A fitted model's guesses for known or invented materials (not first-principles results).

With ML-r2SCAN meta-GGA, we obtain for Zr30.8Ca3.8O65.4 glass (remark: a learned potential made the glass) a static dielectric constant of 23. Calculations on amorphous Ta83Si12Zr5 oxynitride with 22% N with ML-r2SCAN meta-GGA (remark: a learned potential made the glass) yield a static dielectric constant of 19. With ML-r2SCAN meta-GGA, we obtain for Si29.2Al6.4B4.4O30.6N29.4 glass (remark: a learned potential made the glass) a static dielectric constant of 6.5. Calculations on Sn16.1W8.5Ga7O68.4 glass with ML-r2SCAN meta-GGA (remark: a learned potential made the glass) yield a static dielectric constant of 13. With ML-r2SCAN meta-GGA, we obtain for amorphous Zn68Cr22Hf10 oxide (remark: a learned potential made the glass) a static dielectric constant of 15. Calculations on Hf27.1La9.3Ta2.3O36.2N25.1 glass with ML-r2SCAN meta-GGA (remark: a learned potential made the glass) yield a static dielectric constant of 24. Calculations on non-crystalline 71.8SiO2-28.2Y2O3 (mol%) with ML-r2SCAN meta-GGA (remark: a learned potential made the glass) yield a static dielectric constant of 10. Calculations on Si17.9Al15.7Y2.9O63.6 glass with ML-r2SCAN meta-GGA (remark: a learned potential made the glass) yield a static dielectric constant of 6.4. With ML-r2SCAN meta-GGA, we obtain for amorphous La65Zr31Si4 oxide (remark: a learned potential made the glass) a static dielectric constant of 25. Calculations on germanium-sulfur glass (61 at.% Ge and 39 at.% S) with ML-r2SCAN meta-GGA (remark: a learned potential made the glass) yield a static dielectric constant of 21. With ML-r2SCAN meta-GGA, we obtain for IGTO glass (Sn:Ga:In = 52:32:16) (remark: a learned potential made the glass) a static dielectric constant of 14. Calculations on In2As2Te glass with ML-r2SCAN meta-GGA (remark: a learned potential made the glass) yield a static dielectric constant of 24. Calculations on Zr16.3Ta9Al8O66.8 glass with ML-r2SCAN meta-GGA (remark: a learned potential made the glass) yield a static dielectric constant of 19. Calculations on Si26.7B5.5Y2.4O65.3 glass with ML-r2SCAN meta-GGA (remark: a learned potential made the glass) yield a static dielectric constant of 4.4. Calculations on amorphous In31Lu25Ge25Ni19 oxide with ML-r2SCAN meta-GGA (remark: a learned potential made the glass) yield a static dielectric constant of 14. With ML-r2SCAN meta-GGA, we obtain for Ta24.9Te2.3Nb1.7O71.1 glass (remark: a learned potential made the glass) a static dielectric constant of 20.